Estimates, from a fitted model

For each compound: ML-estimated polycrystalline Young's modulus [GPa]; ML-estimated formation enthalpy per atom [eV per atom]
Mo₅B₂Ge (I4/mcm, No. 140) is 361, -0.36
Hf₀.₁₅Zr₀.₈₅C₀.₉₄ is 405, -1.08
Ti₃V₂C₃O₂ (Fm3̄m, No. 225) is 358, -1.56
HfTiMoC₃ is 457, -0.76
Al₁₃Mg₁₂₆ is 54, -0.04
La₀.₂₂Ho₂.₇₈NbO₇ is 195, -3.65
Sn₀.₇₅Si₀.₂₅C₁.₀₁₇Ni₀.₀₁₅ is 227, 0.34
Tb₃Cu₄Mg₄ is 66, -0.21
Al₀.₄₈Ga₀.₃₂Co₆.₃₂Ta₀.₈₈ is 221, -0.18
Ce₀.₄Nd₀.₆B₆ is 286, -0.52
Ta₂C₀.₉₃₅₇N₀.₀₄₉₃ is 357, -0.68
Er0.6337Ho0.0334Yb0.667Lu0.667Si2O7 is 193, -3.54
TiZn₁₂ (I4/mmm, No. 139) is 126, -0.11
Ti₀.₀₉Nb₀.₉₁N is 423, -1.25
TaPO₄ is 134, -2.78
ErCo2Ga is 147, -0.45
OsNbV (Im-3m) is 310, -0.30
GaN₃Ti₄ is 315, -1.56
Se2CuBi is 50, -0.31
Sb3.3As0.7 (R-3m) is 62, -0.03
Sm₂S₄O₁₁ (C2/c, No. 15) is 49.6, -2.20
FeMnNi is 159, -0.10
Ti₃Al₁.₁C₁.₇₆N₀.₀₄ is 290, -0.83
Hf7Nb3Ge7N3 is 266, -1.03